Estimated by a model fitted to DFT

formula; space group; case; method; remark; result
alpha-aluminum(III) oxide; -; sulfur-indium pair (S_O–In_Al); ML-HSE06; shallow levels aren't counted; transition level above valence band (+2/+1) 1.67 eV
baddeleyite-type hafnium(IV) oxide; -; nickel-beryllium pair (Ni_i–Be_i); ML-predicted HSE06; shallow levels aren't counted; transition level above valence band (+2/0) 4.23 eV
bixbyite diindium trioxide; Ia-3; nitrogen-beryllium pair (N_O–Be_In); ML-HSE06; shallow levels aren't counted; transition level above valence band (+1/-1) 2.4 eV
ordered Hf0.5Zr0.5O2; Pc; yttrium-beryllium pair (Y_Zr–Be_Hf), an ordered alloy; estimated HSE06; shallow levels aren't counted; transition level above valence band (-1/-3) 1.78 eV